Values estimated by a neural network for real and hypothetical materials

* CsCdBr3 [Pnma], Br vacancy: ML-r2SCAN+rVV10 with HSE06 band edges (remark: further charges may be stable) (0/-) charge transition level above the VBM 3.23 eV
* monoclinic AgZnGaS3 [Cc], vacant sulfur site (Va_S): ML-r2SCAN+rVV10 with HSE06 band edges (remark: further charges may be stable) (0/-) charge transition level above the VBM 2.04 eV
* rhombohedral ZnInAsSe [R3m], arsenic-on-selenium antisite defect (As_Se): ML-DFT-HSE06 (remark: further charges may be stable) (0/-) charge transition level above the VBM 0.01 eV
* monoclinic hafnium triselenide [P2_1/m], nitrogen incorporated on the selenium sublattice (N_Se): ML-r2SCAN+rVV10 with HSE06 band edges (remark: further charges may be stable) (0/-) charge transition level above the VBM 0.39 eV
* triclinic tellurium monoxide [P1], vacant oxygen site (Va_O): ML-DFT-HSE06 (remark: further charges may be stable) (0/-) charge transition level above the VBM 1.03 eV
* orthorhombic strontium tellurate [Pbcn], lithium incorporated on the strontium sublattice (Li_Sr): ML-DFT-HSE06 (remark: further charges may be stable) (0/-) charge transition level above the VBM 1.14 eV
* orthorhombic magnesium orthogermanate [Imma], bromine incorporated on the oxygen sublattice (Br_O): ML-DFT-HSE06 (remark: further charges may be stable) (0/-) charge transition level above the VBM 4.88 eV
* orthorhombic yttrium oxytungstate [P2_12_12_1], nitrogen incorporated on the oxygen sublattice (N_O): ML-r2SCAN with HSE06 band edges (remark: further charges may be stable) (0/-) charge transition level above the VBM 2.13 eV
* orthorhombic Cd2SiS4 [Pnma], sulfur-on-silicon antisite defect (S_Si): ML-DFT-HSE06 (remark: further charges may be stable) (0/-) charge transition level above the VBM 1.95 eV
* tetragonal Ba3TlSe4Br [I4/mcm], vacant barium site (Va_Ba): ML-r2SCAN+rVV10 with HSE06 band edges (remark: further charges may be stable) (0/-) charge transition level above the VBM 0.70 eV
* triclinic C7H10Al3FNO12As3 [P-1], vacant arsenic site (Va_As): ML-r2SCAN+rVV10 with HSE06 band edges (remark: further charges may be stable) (0/-) charge transition level above the VBM 3.48 eV
* tetragonal Pr3RhTe4 [I-42d], silicon incorporated on the praseodymium sublattice (Si_Pr): ML-r2SCAN with HSE06 band edges (remark: further charges may be stable; 4f levels left out) (0/-) charge transition level above the VBM 0.58 eV
* orthorhombic Al3Te5 [Pnnm], vacant tellurium site (Va_Te): ML-r2SCAN with HSE06 band edges (remark: further charges may be stable) (0/-) charge transition level above the VBM 1.12 eV
* triclinic CsBe2Zn3AuSe6S [P-1], gold-on-zinc antisite defect (Au_Zn): ML-DFT-HSE06 (remark: further charges may be stable) (0/-) charge transition level above the VBM 0.70 eV
* tetragonal Ba2HfO4 [I4/mmm], molybdenum incorporated on the hafnium sublattice (Mo_Hf): ML-r2SCAN with HSE06 band edges (remark: further charges may be stable) (0/-) charge transition level above the VBM 3.95 eV
* BiIrSe [P213], Sb on Se's site: ML-r2SCAN with HSE06 band edges (remark: further charges may be stable) (0/-) charge transition level above the VBM 0.00 eV
* orthorhombic Ba2CoAs2 [Ibam], vacant arsenic site (Va_As): ML-DD-RSH-CAM (remark: further charges may be stable) (0/-) charge transition level above the VBM 1.33 eV
* Mg2GaSbN4 [Pmn21], Si on N's site: ML-DD-RSH-CAM (remark: further charges may be stable) (0/-) charge transition level above the VBM 2.75 eV
* orthorhombic yttrium trifluoride [Cmcm], hydrogen in an interstitial position (H_i): ML-r2SCAN with HSE06 band edges (remark: further charges may be stable) (0/-) charge transition level above the VBM 7.02 eV
* tetragonal Mg3BeS4 [I-42m], lithium incorporated on the magnesium sublattice (Li_Mg): ML-r2SCAN with HSE06 band edges (remark: further charges may be stable) (0/-) charge transition level above the VBM 1.27 eV
* trigonal Mg2In2Se5 [P-3m1], nitrogen incorporated on the selenium sublattice (N_Se): ML-DFT-HSE06 (remark: further charges may be stable) (0/-) charge transition level above the VBM 0.31 eV
* hexagonal zinc(II) oxide [P6_3mc], lithium incorporated on the zinc sublattice (Li_Zn): ML-DFT-r2SCAN (remark: further charges may be stable) (0/-) charge transition level above the VBM 0.27 eV
* tetragonal calcium titanium oxide [I4/m], vacant oxygen site (Va_O): ML-DFT-HSE06 (remark: further charges may be stable) (0/-) charge transition level above the VBM 4.37 eV
* tetragonal sodium tetrahydroborate [P4_2/nmc], germanium incorporated on the boron sublattice (Ge_B): ML-r2SCAN with HSE06 band edges (remark: further charges may be stable) (0/-) charge transition level above the VBM 5.17 eV
* hexagonal ordered MnTe0.75Se0.25 [P-6m2], aluminum incorporated on the selenium sublattice (Al_Se): ML-r2SCAN with HSE06 band edges (remark: further charges may be stable) (0/-) charge transition level above the VBM 0.34 eV
* monoclinic Ag8Cd4Si4TeS15 [Cm], cadmium-on-tellurium antisite defect (Cd_Te): ML-r2SCAN+rVV10 with HSE06 band edges (remark: further charges may be stable) (0/-) charge transition level above the VBM 1.71 eV
* orthorhombic Sr2CaP2 [Ibam], hydrogen incorporated on the phosphorus sublattice (H_P): ML-DFT-HSE06 (remark: further charges may be stable) (0/-) charge transition level above the VBM 1.65 eV
* orthorhombic SrO3 [Aea2], hydrogen in an interstitial position (H_i): ML-r2SCAN with HSE06 band edges (remark: further charges may be stable) (0/-) charge transition level above the VBM 1.39 eV
* Zn4TeS3 [P-43m], Te vacancy: ML-DFT-HSE06 (remark: further charges may be stable) (0/-) charge transition level above the VBM 2.02 eV
* La3Sc2AlO9 [P21/c], N on O's site: ML-DFT-r2SCAN (remark: further charges may be stable) (0/-) charge transition level above the VBM 1.91 eV
* tetragonal germanium diselenide [I-42d], vacant selenium site (Va_Se): ML-DFT-HSE06 (remark: further charges may be stable) (0/-) charge transition level above the VBM 1.55 eV
* cubic strontium nitride fluoride [Fd-3m], lithium incorporated on the strontium sublattice (Li_Sr): ML-r2SCAN with HSE06 band edges (remark: further charges may be stable) (0/-) charge transition level above the VBM 0.79 eV